## Mg2CdTe3 in P3m1
ML-HSE results
estimated VBM–CBM gap: 2.43 eV

## Si0.25Ge0.65625Sn0.09375/Si0.9375Ge0.0625 on Al0.0625Ga0.9375Sb(001)
ML-HSE06+SOC results
remark: this method failed a lab check
valence-band offset (Si0.25Ge0.65625Sn0.09375 minus Si0.9375Ge0.0625): 0.28 eV

## In2 P4 Sr3 in Pnnm
ML-r2SCAN+rVV10 results
isotope-pure κph at room temperature, averaged over directions (BTE, r2SCAN): 3.11 W/(m K)

## glassy 42.7Ta2O5–28.2Y2O3–29.1ZrO2 (mol%)
ML-r2SCAN+rVV10 results
remark: a learned potential made the glass
density ρ: 6.90 g/cm^3

## Au1 Ga1 La1 Ni1 in F-43m
ML-r²SCAN results
rigidity modulus: 12.2 GPa

## In0.125Al0.875As/InAs0.0625P0.9375 on In0.25Ga0.75As(001)
ML-HSE06+SOC results
remark: this method failed a lab check
valence-band offset (In0.125Al0.875As minus InAs0.0625P0.9375): -0.11 eV

## SnO monolayer/Ti3C2Cl2
ML-r2SCAN+rVV10 with HSE06 band edges results
remark: this method failed a lab check
electron injection barrier: 2.50 eV

## Ac2 Ge1 S1 Se2 Sr2 in Pmma
ML-r2SCAN+rVV10 results
bulk modulus K: 54 GPa

## Ba6 Ge1 O10 Sr6 in P63mc
ML-DD-RSH-CAM with spin-orbit coupling results
estimated VBM–CBM gap: 1.41 eV

## Br6 Li1 Ti1 Tl1 in P312
ML-r2SCAN+rVV10 results
me*: 4.0 mₑ

## Al1 Ba2 N2 O26 P7 in P1
ML-r2SCAN+U results
remark: without LO-TO splitting
highest optical phonon frequency at Γ: 1510 cm^-1

## Cl16 Cu16 Mo7 O24 Ru1 in Pm, for T = 300 K
ML-r2SCAN+U+rVV10 results
κ_lat without phonon-isotope scattering: 0.82 W/(m K)